Estimates, from a fitted model

ML-estimated formation enthalpy [eV/atom]
Ba₃LiNb₃O₁₁ is -3.12
BaTiO₂.₉₅S₀.₀₅ is -3.43
Ni₂AsHO₅ is -1.37
K₂Ti₄S₉ is -1.50
ordered FeBr₁.₅Cl₁.₅ is -0.88
CrH₂ is -0.05
BeHfF₆ is -3.86
SiSe1.9O0.1 is -0.67
Gd6MoO12 is -3.46
P6̄ NaSmF₄ is -4.00
Sb3Ni2 is -0.26
RbAs₂Se₆ is -0.35
Cs₅F₁₅Fe₂LuNa is -3.19
Sb₃Pt is -0.41
SH is -0.12
GaBr is -0.72